Estimates for ideal, clean interfaces

cubic NiSi2(110) on hexagonal AuSn(0001) by surrogate r2SCAN+rVV10 => work of separation per unit area 1.93 J/m2